ML-HSE06+SOC predicts that the GaN/In0.125Al0.5Ga0.375N interface, (0001) orientation, at the in-plane lattice constant of Al0.3125Ga0.6875N (remark: this method failed a lab check) has a hole barrier from the first layer into the second layer of 0.2 eV. ML-HSE06+SOC gives the GaAs/MgTe0.25S0.75 interface, (001) orientation, at the in-plane lattice constant of Hg0.3125Mg0.6875S (remark: this method failed a lab check) a hole barrier from the first layer into the second layer of 1.2 eV. ML-HSE06+SOC gives the Ga0.5625In0.4375As/InP0.1875As0.8125 interface, (001) orientation, at the in-plane lattice constant of GaSb (remark: this method failed a lab check) a hole barrier from the first layer into the second layer of 0.2 eV. ML-HSE06+SOC predicts that the Ga0.3125In0.6875As/InAs interface, (001) orientation, at the in-plane lattice constant of AlAs0.5Sb0.5 (remark: this method failed a lab check) has a hole barrier from the first layer into the second layer of -0.1 eV. ML-HSE06+SOC predicts that the Al0.125In0.875As/MgTe0.375S0.625 interface, (110) orientation, at the in-plane lattice constant of InP (remark: this method failed a lab check) has a hole barrier from the first layer into the second layer of 1.1 eV. ML-HSE06+SOC gives the AlAs/In0.375Ga0.625As0.25P0.75 interface, (001) orientation, at the in-plane lattice constant of In0.25Al0.75As (remark: this method failed a lab check) a hole barrier from the first layer into the second layer of -0.3 eV. ML-HSE06+SOC predicts that the In0.4375Ga0.5625P0.875Sb0.125/GaAs interface, (110) orientation, at the in-plane lattice constant of In0.125Al0.875As (remark: this method failed a lab check) has a hole barrier from the first layer into the second layer of -0.2 eV. ML-HSE06+SOC gives the Cd0.9375Mg0.0625S0.125Te0.875/Hg0.1875Cd0.8125Se0.1875Te0.8125 interface, (001) orientation, at the in-plane lattice constant of CdTe (remark: this method failed a lab check) a hole barrier from the first layer into the second layer of -0.1 eV. ML-HSE06+SOC predicts that the Al0.5In0.5As/AlSb0.5As0.5 interface, (001) orientation, at the in-plane lattice constant of Hg0.3125Mg0.6875S (remark: this method failed a lab check) has a hole barrier from the first layer into the second layer of -0.3 eV. ML-HSE06+SOC predicts that the In0.25Ga0.75P0.375Sb0.625/GaSb interface, (001) orientation, at the in-plane lattice constant of In0.8125Al0.1875As (remark: this method failed a lab check) has a hole barrier from the first layer into the second layer of -0.3 eV. ML-HSE06+SOC gives the Ga0.9375In0.0625Sb/Ga0.4375Al0.5625As interface, (001) orientation, at the in-plane lattice constant of Al0.1875Ga0.8125Sb (remark: this method failed a lab check) a hole barrier from the first layer into the second layer of 0.6 eV. ML-HSE06+SOC gives the In0.1875Ga0.8125As0.625Sb0.375/AlAs interface, (001) orientation, at the in-plane lattice constant of InP (remark: this method failed a lab check) a hole barrier from the first layer into the second layer of 0.8 eV. ML-HSE06+SOC predicts that the Sn0.125Ge0.875/Al0.75In0.25As interface, (110) orientation, at the in-plane lattice constant of Si (remark: this method failed a lab check) has a hole barrier from the first layer into the second layer of 1.2 eV. ML-HSE06+SOC predicts that the Hg0.0625Zn0.0625Mg0.875Te/Hg0.375Cd0.625Se0.5625Te0.4375 interface, (110) orientation, at the in-plane lattice constant of CdTe (remark: this method failed a lab check) has a hole barrier from the first layer into the second layer of -0.5 eV. ML-HSE06+SOC predicts that InAs/In0.25Al0.75Sb on GaSb(001) (remark: this method failed a lab check) has a hole barrier from the first layer into the second layer of -0.4 eV. ML-HSE06+SOC gives In0.6875Ga0.3125As/Al0.6875Ga0.3125As0.125Sb0.875 on Al0.8125Ga0.1875Sb(001) (remark: this method failed a lab check) a hole barrier from the first layer into the second layer of -0.1 eV.